formula, space group, theory, α_dir(589 nm) [per μm]
orthorhombic C4H12Br4FeO, "Pma2, orthorhombic", ML-r²SCAN+rVV10 shifted to the HSE06 gap, 0.0